Formula; Space group; Theory; Volume [Å³/atom]
CaPNZn2; P41; ML-r2SCAN+rVV10; 15.5